| compound | space group | system | theory | remark | result |
|---|---|---|---|---|---|
| Tb₂Ni₁₂As₇ | P6̄ | - | ML-r2SCAN | 4f levels left out | estimated band gap 0.00 eV |
| AlGaAs₂ (110) covered by PdZn | - | - | ML-r2SCAN | - | interfacial energy 0.93 J m⁻² |
| NdFeO₃ | P6₃cm | neutral vacant oxygen site (VO), O-rich limit | ML-r2SCAN | - | defect formation energy 3.89 eV |
| Pm-3m TmTl(110) on Fm-3m CaO(100) | - | - | ML-r2SCAN+rVV10 | this method failed a lab check | work of interfacial separation 1.07 J m⁻² |